## Zr-Mo compound Zr2Mo (I4/mcm), pair of Mo_Zr and Zr_Mo antisite defects, charge: 0
ML-r²SCAN results
defect formation energy E_form of a closely spaced antisite pair: 1.18 eV

## LaFeSe3 (Pnma), Fe and La on each other's sites, charge: 0
ML-r2SCAN+U results
defect formation energy E_form of a closely spaced antisite pair: 2.95 eV

## VSr2Si2O8 (P4bm), Si–V exchange defect, charge: 0
ML-r2SCAN+U results
defect formation energy E_form of a closely spaced antisite pair: 2.05 eV

## tin sulfide SnS (Fm-3m), pair of Sn_S and S_Sn antisite defects, charge: 0
ML-r2SCAN+rVV10 results
defect formation energy E_form of a closely spaced antisite pair: 2.44 eV

## Al14B7Pt3 (P63/mmc), pair of Pt_Al and Al_Pt antisite defects, charge: 0
ML-r²SCAN results
defect formation energy E_form of a closely spaced antisite pair: 1.93 eV

## strontium platinum oxide SrPt3O4 (Pm-3n), pair of Pt_Sr and Sr_Pt antisite defects, charge: 0
ML-r²SCAN results
defect formation energy E_form of a closely spaced antisite pair: 5.38 eV

## ordered Mg0.75Zn0.1875Cd0.0625Te (P-43m), pair of Mg_Zn and Zn_Mg antisite defects, charge: 0
ML-r²SCAN results
defect formation energy E_form of a closely spaced antisite pair: -0.11 eV

## zirconium molybdenum oxide ZrMoO5 (P4/n), pair of Mo_Zr and Zr_Mo antisite defects, charge: 0
ML-r2SCAN+U+rVV10 results
defect formation energy E_form of a closely spaced antisite pair: 2.85 eV

## rocksalt InTe, pair of In_Te and Te_In antisite defects, charge: 0
ML-r2SCAN+rVV10 results
defect formation energy E_form of a closely spaced antisite pair: 1.37 eV

## ZnAgGeTe3 (P21/c), pair of Ge_Zn and Zn_Ge antisite defects, charge: 0
ML-r²SCAN results
defect formation energy E_form of a closely spaced antisite pair: 0.80 eV

## actinium yttrium oxide Ac7YO12 (R-3c), pair of Ac_Y and Y_Ac antisite defects, charge: 0
ML-r²SCAN results
defect formation energy E_form of a closely spaced antisite pair: 0.46 eV

## scandium indium carbide Sc3InC (Pm-3m), pair of In_Sc and Sc_In antisite defects, charge: 0
ML-r²SCAN results
defect formation energy E_form of a closely spaced antisite pair: 5.98 eV

## NaClO3 (P213), Na and Cl on each other's sites, charge: 0
ML-r²SCAN results
defect formation energy E_form of a closely spaced antisite pair: 3.03 eV

## Ce-Tl compound Ce5Tl3 (I4/mcm), pair of Tl_Ce and Ce_Tl antisite defects, charge: 0
ML-r²SCAN results
defect formation energy E_form of a closely spaced antisite pair: 1.22 eV

## CaMn2Bi2 (P-3m1), Ca and Bi on each other's sites, charge: 0
ML-r2SCAN+rVV10 results
defect formation energy E_form of a closely spaced antisite pair: 4.63 eV

## calcium boride CaB2 (P6/mmm), pair of B_Ca and Ca_B antisite defects, charge: 0
ML-r²SCAN results
defect formation energy E_form of a closely spaced antisite pair: 7.34 eV